Values estimated by a neural network for known or invented materials (not first-principles results).

1. amorphous Si45Hf36Zr19 oxide: ML-r2SCAN+rVV10 (remark: a learned potential made the glass) density 5.25 g/cc
2. amorphous Hf0.8Al0.11Zr0.09O0.69N0.84: ML-r2SCAN+rVV10 (remark: a learned potential made the glass) density 9.16 g/cc
3. amorphous Ga2O3-Al2O3-SiO2 (molar ratio 43:22.3:34.7): ML-r2SCAN+rVV10 (remark: a learned potential made the glass) density 3.96 g/cc
4. amorphous Ge34Se55Te11: ML-r2SCAN+rVV10 (remark: a learned potential made the glass) density 4.43 g/cc
5. amorphous Te60Ga31S9: ML-r2SCAN+rVV10 (remark: a learned potential made the glass) density 5.20 g/cc
6. amorphous In2O3-Al2O3-GeO2 (molar ratio 53.2:27:19.8): ML-r2SCAN+rVV10 (remark: a learned potential made the glass) density 5.64 g/cc
7. amorphous Te63Sb20S12Se5: ML-r2SCAN+rVV10 (remark: a learned potential made the glass) density 5.50 g/cc
8. amorphous Si0.72Y0.28O0.99N0.58: ML-r2SCAN+rVV10 (remark: a learned potential made the glass) density 3.50 g/cc
9. amorphous Ta2O5-TiO2-Nb2O5 (molar ratio 41.3:41.3:17.5): ML-r2SCAN+rVV10 (remark: a learned potential made the glass) density 6.03 g/cc
10. amorphous Co61C39: ML-DFT (r2SCAN) (remark: a learned potential made the glass) density 7.54 g/cc
11. amorphous HfO2-SrO-ZrO2 (molar ratio 74:16:10): ML-r2SCAN+rVV10 (remark: a learned potential made the glass) density 8.18 g/cc
12. amorphous Si79B21 oxynitride with 63% N: ML-r2SCAN+rVV10 (remark: a learned potential made the glass) density 2.67 g/cc
13. amorphous Cu65Si35 oxide: ML-r2SCAN+rVV10 (remark: a learned potential made the glass) density 4.07 g/cc
14. amorphous Y55Se28W17: ML-r2SCAN+rVV10 (remark: a learned potential made the glass) density 6.39 g/cc
15. amorphous Si62Hf38 oxide: ML-r2SCAN+rVV10 (remark: a learned potential made the glass) density 4.62 g/cc
16. amorphous Ta68Ge27Se5: ML-r2SCAN+rVV10 (remark: a learned potential made the glass) density 13.69 g/cc
17. amorphous Co75B12Ta13: ML-DFT (r2SCAN) (remark: a learned potential made the glass) density 10.37 g/cc
18. amorphous Ni59B21Mg20 oxide: ML-r2SCAN+rVV10 (remark: a learned potential made the glass) density 4.21 g/cc
19. La56Ni34P10 glass: ML-DFT (r2SCAN) (remark: a learned potential made the glass) density 6.61 g/cc
20. amorphous Se89Sb7Sn4: ML-r2SCAN+rVV10 (remark: a learned potential made the glass) density 4.48 g/cc
21. amorphous Se39Ge33Te16In12: ML-r2SCAN+rVV10 (remark: a learned potential made the glass) density 5.16 g/cc
22. amorphous ZnO-SiO2 (molar ratio 91:9): ML-r2SCAN+rVV10 (remark: a learned potential made the glass) density 5.17 g/cc
23. amorphous S88Ag12: ML-r2SCAN+rVV10 (remark: a learned potential made the glass) density 2.93 g/cc
24. amorphous Se68Te16In10Ge6: ML-r2SCAN+rVV10 (remark: a learned potential made the glass) density 4.86 g/cc
25. amorphous SiO2-ZrO2-P2O5-B2O3 (molar ratio 55.5:28.9:8.1:7.5): ML-r2SCAN+rVV10 (remark: a learned potential made the glass) density 2.91 g/cc
26. amorphous Ti0.9P0.1O1.42N0.42: ML-r2SCAN+rVV10 (remark: a learned potential made the glass) density 3.89 g/cc
27. amorphous Ge28Ga14Se47Te11: ML-r2SCAN+rVV10 (remark: a learned potential made the glass) density 4.79 g/cc
28. amorphous SiO2-TiO2 (molar ratio 51:49): ML-r2SCAN+rVV10 (remark: a learned potential made the glass) density 2.85 g/cc
29. amorphous Sr56Mo22Hf22 oxide: ML-r2SCAN+rVV10 (remark: a learned potential made the glass) density 5.68 g/cc
30. amorphous Te50Ge30Se11Ag9: ML-r2SCAN+rVV10 (remark: a learned potential made the glass) density 5.68 g/cc
31. amorphous Cu74Zr26: ML-DFT (r2SCAN) (remark: a learned potential made the glass) density 8.10 g/cc
32. amorphous Y2O3-ZnO-MgO (molar ratio 63.9:24.6:11.5): ML-r2SCAN+rVV10 (remark: a learned potential made the glass) density 5.08 g/cc